Estimated by a model fitted to DFT

monoclinic Ga2S3(010) deposited on cubic ZrO2(111) | ML-estimated r²SCAN+rVV10 | work of separation 0.5 J/m²